Machine-learning estimates, not calculations

ferroelectric orthorhombic HfO₂, Mg–Li defect pair (Mg(Hf)–Liᵢ) by ML-predicted HSE -> pair binding energy for neutral defects (isolated defects minus complex) 5.15 eV
4H-SiC in P63mc, Al on C's site next to Pd on Si's site by ML-predicted HSE -> pair binding energy for Al(C)× + Pd(Si)′ -> (Al(C)-Pd(Si))′ (isolated defects minus complex) 1.43 eV